Machine-learning estimates, not calculations

We ran ML-r2SCAN+rVV10 on Cu(100) on top of PdGa(100) and found that its work of separation is 2.84 J/m². When Ti$_{2}$AlN(0001) on top of B$_{6}$As(10$\bar{1}$1) is calculated with ML-r2SCAN+rVV10 (remark: this method failed a lab check: work of separation), the work of separation is 4.3 J/m². When Al(111) on top of NdBO$_{3}$(100) is calculated with ML-r2SCAN+rVV10 (remark: this method failed a lab check: work of separation), the work of separation is 1.08 J/m². When YPt$_{2}$(110) on top of VTc(111) is calculated with ML-r2SCAN+rVV10, the work of separation is 4.25 J/m². When OsAl$_{2}$(001) on top of InAs(100) is calculated with ML-r2SCAN+rVV10, the work of separation is 1.77 J/m². When NdZn(100) on top of SrTiN$_{2}$(001) is calculated with ML-r2SCAN+rVV10 (remark: this method failed a lab check: work of separation), the work of separation is 1.25 J/m². When IrSi(011) on top of ThRh$_{3}$(100) is calculated with ML-r2SCAN+rVV10, the work of separation is 4.43 J/m². When a film of Nb(110) on rock salt-type NbC(001) is calculated with ML-r2SCAN+rVV10 (remark: this method has passed no lab check, and failed one on pairs that react), the work of separation is 3.65 J/m². We ran ML-r2SCAN+rVV10 on Pm-3m TbMg(100) on Amm2 BaTiO3(100) (remark: this method failed a lab check: work of separation) and found that its work of separation is 2.77 J/m². When Fm-3m Ag(100) on R-3m Sr2NI(10-14) is calculated with ML-r2SCAN+rVV10 (remark: this method failed a lab check: work of separation), the work of separation is 0.82 J/m². We ran ML-r2SCAN+rVV10 on CsAu(110) on top of cubic LaAlO$_{3}$(110) and found that its work of separation is 0.57 J/m². We ran ML-r2SCAN+rVV10 on Cu(111) on top of MoP(10$\bar{1}$1) and found that its work of separation is 3.32 J/m². When Ti$_{3}$AlC(100) on top of PdCu$_{3}$(100) is calculated with ML-r2SCAN+rVV10, the work of separation is 3.54 J/m². When ScAl$_{3}$C$_{3}$(0001) on top of ZnSe(100) is calculated with ML-r2SCAN+rVV10, the work of separation is 2.37 J/m². We ran ML-r2SCAN+rVV10 on LaZn(111) on top of Ca$_{2}$AsI(0001) (remark: this method failed a lab check: work of separation) and found that its work of separation is 0.63 J/m². When R-3m BaTiF6(11-20) on Cc Cu2SiS3(010) is calculated with ML-r2SCAN+rVV10, the work of separation is 0.29 J/m². When PrCd(100) on top of ZrS(001) is calculated with ML-r2SCAN+rVV10, the work of separation is 1.4 J/m². When Os(0001) on top of YAg(100) is calculated with ML-r2SCAN+rVV10, the work of separation is 3.93 J/m². We ran ML-r2SCAN+rVV10 on Pd$_{4}$S(100) on top of AlP(110) (remark: this method failed a lab check: work of separation) and found that its work of separation is 2.59 J/m². We ran ML-r2SCAN+rVV10 on WN(10$\bar{1}$0) on top of SnTe(100) (remark: this method failed a lab check: work of separation) and found that its work of separation is 0.49 J/m². We ran ML-r2SCAN+rVV10 on MoP$_{2}$(010) on top of BeS(100) (remark: this method failed a lab check: work of separation) and found that its work of separation is 1.05 J/m². When TiRe(100) on top of NbTe$_{4}$(100) is calculated with ML-r2SCAN+rVV10, the work of separation is 2.66 J/m². We ran ML-r2SCAN+rVV10 on Hf(0001) on ZrO2(001) (baddeleyite structure) (remark: this method failed a lab check: a work of adhesion's change between two substrates) and found that its work of separation is 2.78 J/m². We ran ML-r2SCAN+rVV10 on I41md NbP(001) on P63/m Nb3S4(10-10) and found that its work of separation is 3 J/m². When Fm-3m Pt(100) on C2/c Nb2O5(100) is calculated with ML-r2SCAN+rVV10 (remark: this method failed a lab check: work of separation), the work of separation is 1.3 J/m². We ran ML-r2SCAN+rVV10 on Ca(110) on top of K$_{2}$O(110) (remark: this method failed a lab check: work of separation) and found that its work of separation is 1.01 J/m². When TiAl(001) on top of CoSi(110) is calculated with ML-r2SCAN+rVV10, the work of separation is 4.19 J/m². We ran ML-r2SCAN+rVV10 on Fe(111) on top of LiTl(111) and found that its work of separation is 2.2 J/m². We ran ML-r2SCAN+rVV10 on TiSi$_{2}$(001) [Fddd] on top of Ru(10$\bar{1}$1) and found that its work of separation is 5.48 J/m². When 6H SiC(10$\bar{1}$0) on top of LiI(100) is calculated with ML-r2SCAN+rVV10, the work of separation is 0.71 J/m². We ran ML-r2SCAN+rVV10 on HoTe(100) on top of BaH$_{2}$(001) (remark: this method failed a lab check: work of separation) and found that its work of separation is 0.73 J/m². We ran ML-r2SCAN+rVV10 on Cmcm NiB(111) on Fm-3m PtIn2(111) and found that its work of separation is 1.7 J/m².